{"compound": "AgZn2AlTe4", "space_group": "P-1", "system": "(02-1) surface, from the bulk band edges", "method": "ML-r2SCAN+rVV10", "ionization potential [eV]": 5.30}
{"compound": "Ca4LiGe3B3N10", "space_group": "C2", "method": "ML-HSEsol", "electronic permittivity": 4.22}
{"compound": "AlCdMg6AsTe7", "space_group": "Pma2", "method": "ML-HSE06", "predicted band gap [eV]": 2.62}
{"compound": "RhZnF5", "space_group": "Immm", "method": "ML-HSE06", "predicted band gap [eV]": 3.10}
{"compound": "Cs2Se2S", "space_group": "Pmc21", "system": "As on S's site, in the growth that favours it most", "method": "ML-r2SCAN with HSE06 band edges", "remark": "further charges may be stable", "formation energy with Fermi level in mid gap [eV]": 0.85}
{"compound": "amorphous Ta0.62Ti0.38O2.31", "method": "ML-r2SCAN+rVV10", "remark": "a learned potential made the glass", "density [g/cm³]": 6.45}
{"compound": "cubic ZrO2 (111)/Si3Ge (112) [diamond structure (110)] interface", "method": "ML-r2SCAN+rVV10 with HSE06 band edges", "valence offset (film less substrate) [eV]": -3.66}
{"compound": "junction between β-(InxGa1−x)2O3 (x = 0.125) and β-(AlxGa1−x)2O3 (x = 0.625), strained to β-Al0.75Ga1.25O3 (−201)", "method": "an ML model of a dielectric-dependent hybrid+SOC", "remark": "this method failed a lab check", "hole barrier from the first layer into the second [eV]": 0.50}